Machine-learning estimates, not calculations

wurtzite AlN (space group P63mc), Mn on Al's site next to interstitial C
functional: ML-estimated HSE06
binding energy (positive if they attract) (Mn_Al(-1) + C_i(-1) → Mn_Al–C_i(-2)): 0.52 eV